# Surrogate-model predictions for known or invented materials (not simulated directly)

ordered GaSb₀.₅As₀.₅ (I4̄2d, tetragonal) | ML-r2SCAN | r2SCAN-calculated gap in the absence of spin-orbit effects: 0.75 eV
PdNCl (R3̄m, rhombohedral) | ML-r2SCAN+rVV10 shifted to the HSE06 gap | ordinary index n_o at 589 nm (E ⊥ c): 3.11
PtSc₃N₂ (P6₃/mmc, hexagonal) | ML-r2SCAN | ρλ product along the best axis: 14.0 ×10⁻¹⁶ Ω m²
HoSb₂ (Pmmm, orthorhombic) | ML-r2SCAN | absorptive part of the interband relative permittivity at 0.75 eV: 29.2